- ZnO(11-20) [P6_3mc] with a Fe3Si(111) [Fm-3m] overlayer: ML-r²SCAN+rVV10 with HSE06 band edges (remark: this method failed a lab check) n-type Schottky barrier height 0.04 eV
- SrMgSnTe3 (space group P2_1): ML-r²SCAN and r²SCAN+rVV10 clamped-ion dielectric permittivity ε(∞) 8.3
- C8H8N6O3 (space group P-1): ML-r²SCAN, quasi-harmonic to first order average linear CTE at 300 K (r2SCAN) 21.3 ppm/K
- c-BN(110) with a ZrPt3 overlayer: ML-r2SCAN specific interfacial energy 3.76 J/m²